Estimates, from a fitted model

Columns: ML-estimated shear modulus μ [GPa]; ML-estimated Debye temperature [kelvin]
Cs3Pb4ICl10: 8.0 134
Ta0.3Zr0.7Co2: 76 357
Zn0.1Hg2.9P2: 15.9 141
Ti3AuC: 88 411
CaZn2In2Sb4: 21.4 202
K5SbO5: 16.0 284
TiGeI: 21.7 209
Zn3Nd4Te3N4: 38.8 264